Estimated by a model fitted to DFT

Na2Te(110) with a TiB(001) overlayer was studied in ML-predicted r2SCAN+rVV10 (remark: this method failed a lab check: work of separation), where its ideal work of separation (W_sep) equals 1.2 J/m^2.